Estimates, from a fitted model

For each compound: ML-estimated Young's modulus [gigapascals]; ML-estimated thermal conductivity λ [W/(m K)]
BiNiOTe: 65 8
Zr₂Sn₀.₈₅Sb₀.₁₅C: 200 23
H₆N₁₀PrSr: 41 1.4
Ge₇Mn₄: 140 7.9
As₂BaCoCr: 100 3.1
Ce0.1001Er0.567Yb0.667Lu0.667Si2O7: 190 4.0
LuTi₂: 90 12
Dy3AlC: 150 2.8
TlNbS3: 46 0.9
Ti₀.₉₂In₀.₀₈: 130 6.7
Ti₀.₄₄Ta₀.₄₈V₀.₀₇₈₄Re₀.₀₀₁₆C: 517 21
Zr0.7V0.3C: 410 17
Ta0.54Ni0.032Fe0.3Al0.128: 240 7.1
Ti₀.₉₇Nb₀.₀₃C: 460 42
Al₃Ge: 90 67
Fe₃.₇₁Ge₀.₂₉N₀.₈₆: 160 7.7